Importantly, the ML-estimated enthalpy of formation of AgPuCs2Cl6 is -2.13 eV/atom.